Surrogate-model predictions for possibly hypothetical materials (not calculations):

Within ML-HSE06 + spin-orbit coupling, InSb/InAs0.75P0.25 on GaSb(001) (remark: this method failed a lab check) is found to have a conduction band discontinuity ΔEc (positive if higher in InAs0.75P0.25) of -0.6 eV.
Within ML-HSE06 + spin-orbit coupling, an AlGaAs (Al content 50%)/InGaP (In content 31.25%) heterostructure, strained to Si0.25Ge0.75 (110) (remark: this method failed a lab check) is found to have a conduction band discontinuity ΔEc (positive if higher in In0.3125Ga0.6875P) of 0.0 eV.
In0.1875Ga0.8125P/Al0.625Ga0.375As0.625Sb0.375 on GaP0.25Sb0.75(110) was studied in ML-HSE06 + spin-orbit coupling (remark: this method failed a lab check), where its conduction band discontinuity ΔEc (positive if higher in Al0.625Ga0.375As0.625Sb0.375) equals 0.7 eV.
Within ML-HSE06 + spin-orbit coupling, a SiSn (Sn content 9.375%)/ZnS0.625Se0.1875Te0.1875 heterostructure, strained to Si (110) (remark: this method failed a lab check) is found to have a conduction band discontinuity ΔEc (positive if higher in ZnS0.625Se0.1875Te0.1875) of 0.5 eV.
a ZnCdSe (Zn content 31.25%)/InGaAs (In content 75%) heterostructure, strained to InP (001) was studied in ML-HSE06 + spin-orbit coupling (remark: this method failed a lab check), where its conduction band discontinuity ΔEc (positive if higher in In0.75Ga0.25As) equals -0.3 eV.
Within ML-HSE06 + spin-orbit coupling, an AlSb/AlAsSb (Sb content 87.5%) heterostructure, strained to Ge (001) (remark: this method failed a lab check) is found to have a conduction band discontinuity ΔEc (positive if higher in AlAs0.125Sb0.875) of 0.0 eV.
Within ML-HSE06 + spin-orbit coupling, a Si0.15625Ge0.71875Sn0.125/Ge heterostructure, strained to Si0.15625Ge0.84375 (001) (remark: this method failed a lab check) is found to have a conduction band discontinuity ΔEc (positive if higher in Ge) of 0.0 eV.
Within ML-HSE06 + spin-orbit coupling, an InAsSb (Sb content 6.25%)/InAlSb (In content 6.25%) heterostructure, strained to InP (001) (remark: this method failed a lab check) is found to have a conduction band discontinuity ΔEc (positive if higher in In0.0625Al0.9375Sb) of 1.0 eV.
Within ML-HSE06 + spin-orbit coupling, a ZnSe/ZnCdS (Zn content 37.5%) heterostructure, strained to GaAs (001) (remark: this method failed a lab check) is found to have a conduction band discontinuity ΔEc (positive if higher in Zn0.375Cd0.625S) of -0.5 eV.
a GaPSb (Sb content 75%)/GaAsSb (Sb content 75%) heterostructure, strained to ZnS0.3125Te0.6875 (001) was studied in ML-HSE06 + spin-orbit coupling (remark: this method failed a lab check), where its conduction band discontinuity ΔEc (positive if higher in GaAs0.25Sb0.75) equals -0.1 eV.
Within ML-HSE06 + spin-orbit coupling, In0.75Ga0.25As0.8125Sb0.1875/In0.8125Al0.1875As0.625Sb0.375 on GaSb(001) (remark: this method failed a lab check) is found to have a conduction band discontinuity ΔEc (positive if higher in In0.8125Al0.1875As0.625Sb0.375) of 0.3 eV.
Within ML-HSE06 + spin-orbit coupling, an InGaAs (In content 43.75%)/InGaP (In content 87.5%) heterostructure, strained to GaAs (001) (remark: this method failed a lab check) is found to have a conduction band discontinuity ΔEc (positive if higher in In0.875Ga0.125P) of 0.2 eV.
In0.25Ga0.75Sb/In0.875Al0.125P on InAs(001) was studied in ML-HSE06 + spin-orbit coupling (remark: this method failed a lab check), where its conduction band discontinuity ΔEc (positive if higher in In0.875Al0.125P) equals -0.2 eV.
Within ML-HSE06 + spin-orbit coupling, a ZnSe/InGaP (In content 12.5%) heterostructure, strained to GaAs (001) (remark: this method failed a lab check) is found to have a conduction band discontinuity ΔEc (positive if higher in In0.125Ga0.875P) of 0.1 eV.
Within ML-HSE06 + spin-orbit coupling, an Al0.75Ga0.25Sb0.9375P0.0625/AlAsP (P content 43.75%) heterostructure, strained to GaAs (001) (remark: this method failed a lab check) is found to have a conduction band discontinuity ΔEc (positive if higher in AlAs0.5625P0.4375) of -0.1 eV.
an AlAsP (P content 12.5%)/AlAsP (P content 87.5%) heterostructure, strained to GaP (001) was studied in ML-HSE06 + spin-orbit coupling (remark: this method failed a lab check), where its conduction band discontinuity ΔEc (positive if higher in AlAs0.125P0.875) equals -0.1 eV.